Machine-learning estimates, not calculations

compound & space group & system & functional & result \\
\hline
m-HfO2 & - & nearest-neighbour pair of the Hf-on-O substitution and Si on the Hf sublattice & ML-HSE06 & association energy for Hf_O(-1) + Si_Hf(-2) → Hf_O–Si_Hf(-3) 2.35 eV \\
4H-SiC & P63mc & nearest-neighbor pair of a Sn_C substitution and C substituting for Si & ML-predicted HSE06 & binding energy (positive if they attract) (between neutral defects) 1.87 eV \\